Q: What does ML-r2SCAN+rVV10 give for Mo(110) bonded to InTaO4(010) (remark: this method failed a lab check)?
A: The contact angle is 110 degrees.

Task: estimate the ML-r2SCAN+rVV10 result for Ba(110) bonded to B-terminated MgB2(0001) (remark: this method failed a lab check).
Answer: contact angle 1 degrees

Task: estimate the ML-r2SCAN+rVV10 result for Ni(111) bonded to Ta2B(101) (remark: this method failed a lab check).
Answer: contact angle 14 degrees

Q: What does ML-r2SCAN+rVV10 give for Ir(111) bonded to KBr(110) (remark: this method failed a lab check)?
A: The contact angle is 144 degrees.

Task: estimate the ML-r2SCAN+rVV10 result for Ir(001) bonded to CoSi(001) (remark: this method failed a lab check).
Answer: contact angle 67 degrees

Task: estimate the ML-r2SCAN+rVV10 result for Ru(0001) bonded to SrF2(110) (remark: this method failed a lab check).
Answer: contact angle 147 degrees

Task: estimate the ML-r2SCAN+rVV10 result for RuAl(110) bonded to OsB2(210) (remark: this method failed a lab check).
Answer: contact angle 67 degrees

Q: What does ML-r2SCAN+rVV10 give for Cd(0001) bonded to LaScO3(100) (remark: this method failed a lab check)?
A: The contact angle is 58 degrees.

Q: What does ML-r2SCAN+rVV10 give for RuAl(110) bonded to ZrO2-terminated BaZrO3(001) (remark: this method failed a lab check)?
A: The contact angle is 119 degrees.

Q: What does ML-r2SCAN+rVV10 give for Co(0001) on N-ended Ta2N(11−21) (ε-Fe2N structure) (remark: this method failed a lab check)?
A: The contact angle is 78 degrees.

Q: What does ML-r2SCAN+rVV10 give for Ni(111) bonded to CaF2(111) (remark: this method failed a lab check)?
A: The contact angle is 143 degrees.

Q: What does ML-r2SCAN+rVV10 give for Bi(0001) on CaWO4(001) (scheelite structure) (remark: this method failed a lab check)?
A: The contact angle is 95 degrees.

Task: estimate the ML-r2SCAN+rVV10 result for W(110) bonded to B-terminated W2B(001) (remark: this method failed a lab check).
Answer: contact angle 61 degrees

Task: estimate the ML-r2SCAN+rVV10 result for Tl(0001) bonded to baddeleyite-structured HfO2(001) (remark: this method failed a lab check).
Answer: contact angle 79 degrees

Q: What does ML-r2SCAN+rVV10 give for Ni(111) bonded to Si-terminated Ti3SiC2(0001) (remark: this method failed a lab check)?
A: The contact angle is 37 degrees.

Q: What does ML-r2SCAN+rVV10 give for Sn(100) bonded to Mo2C(111) (remark: this method failed a lab check)?
A: The contact angle is 0 degrees.